ML estimates for possibly hypothetical materials (not first-principles results)

ML-r2SCAN+U run on O6Sc2VZn (P1) finished: magnetization = 0.095 T
ML-r2SCAN run on Cd2Ce2MgNa2Zr (R-3) finished: cell volume per atom = 27.5 Å3/atom
ML-r2SCAN run on Mn5PtRu4 (P4/mmm) finished: energy of formation including the spin-orbit interaction = -0.21 eV/atom
ML-r2SCAN run on Ga3Mg4Zn (Pmma) finished: maximum plasma energy ħω_p = 8.54 eV
ML-r2SCAN+rVV10 run on AsCaHgMgSb (Cmc21), T = 300 K finished: phonon thermal conductivity κ_ph in grains of size 100 nm = 0.70 W/(m·K)
ML-r2SCAN run on EuIr (Pnma), (100) slab finished: tensile surface stress τ averaged over in-plane directions = 1.07 N/m
ML-r2SCAN run on Co8VY3 (R-3m) finished: DOS at the Fermi level = 0.88 per eV per atom
ML-r2SCAN run on FHHgS (Cmm2) finished: electron effective mass for density of states calculations = 0.44 m₀